Surrogate-model predictions

Within estimated HSE, the vanadium interstitial adjacent to the lithium interstitial in α-quartz SiO2 is found to have a binding energy of the complex (Li(i)^+1 + vanadium(i)^+2 → (Li(i)–vanadium(i))^+3, isolated defects minus complex) of -1.51 eV.

The 1NN complex of Re at a site normally held by Al with the B-on-Al substitution in wurtzite AlN was studied in ML-HSE06, where its binding energy of the +1 complex equals 0.3 eV.